Estimates for ideal, clean interfaces

Q: What does ML-r²SCAN+rVV10 give for a V3S(110) (I-42m)/TiTe2(0001) (P-3m1) junction?
A: The interface separation energy is 1.32 J m-2.

Q: What does ML-r²SCAN+rVV10 give for a Bi12SiO20(100) (I23)/Rb2PtCl6(100) (Fm-3m) junction?
A: The interface separation energy is 0.32 J m-2.

Task: estimate the ML-r²SCAN+rVV10 result for an Ir3Si4(100) (Pnma)/Re(10-10) (P63/mmc) junction.
Answer: interface separation energy 4.25 J m-2

Task: estimate the ML-r²SCAN+rVV10 result for a Ta4N5(001) (I4/m)/Lu2Ti2O7(100) (Fd-3m) junction (remark: this method failed a lab check: work of separation).
Answer: interface separation energy 1.95 J m-2

Q: What does ML-r²SCAN+rVV10 give for a Ni3S2(10-11) (R32)/ScSb(100) (Fm-3m) junction?
A: The interface separation energy is 1.66 J m-2.

Task: estimate the ML-r²SCAN+rVV10 result for a SrTl(100) (Pm-3m)/AlAs(100) (F-43m) junction (remark: this method failed a lab check: work of separation).
Answer: interface separation energy 1.9 J m-2

Q: What does ML-r²SCAN+rVV10 give for a TiSi(210) (Pnma)/Pd(111) (Fm-3m) junction?
A: The interface separation energy is 4.25 J m-2.

Q: What does ML-r²SCAN+rVV10 give for a CsPbCl3(110) (Pm-3m)/Si(110) (Fd-3m) junction?
A: The interface separation energy is 0.72 J m-2.

Q: What does ML-r²SCAN+rVV10 give for a HfO2(010) (Pbca)/ZnPdF6(01-12) (R-3) junction?
A: The interface separation energy is 1.66 J m-2.

Task: estimate the ML-r²SCAN+rVV10 result for a PbF2(110) (Fm-3m)/AlO2H(100) (Pnma) junction.
Answer: interface separation energy 0.48 J m-2

Q: What does ML-r²SCAN+rVV10 give for a GaAs(111)A (F-43m)/BaCl2(001) (Pnma) junction?
A: The interface separation energy is 0.43 J m-2.

Task: estimate the ML-r²SCAN+rVV10 result for a LiZnN(100) (F-43m)/Gd2Ti2O7(100) (Fd-3m) junction.
Answer: interface separation energy 1.69 J m-2

Task: estimate the ML-r²SCAN+rVV10 result for the Ca(111)–Nb-ended NbB2(0001) interface (remark: this method has passed no lab check, and failed one on pairs that react).
Answer: work of interfacial separation per unit area 2.15 J m-2

Task: estimate the ML-r²SCAN+rVV10 result for the Rh(111)–LiCl(110) interface (remark: this method failed a lab check: a work of adhesion's change between two substrates).
Answer: work of interfacial separation per unit area 0.66 J m-2

Task: estimate the ML-r²SCAN+rVV10 result for a LuIr2(110) (Fd-3m)/FeNi3(110) (Pm-3m) junction.
Answer: interface separation energy 4.08 J m-2

Task: estimate the ML-r²SCAN+rVV10 result for a Zr(10-11) (P63/mmc)/Ti2GaC(10-10) (P63/mmc) junction.
Answer: interface separation energy 2.93 J m-2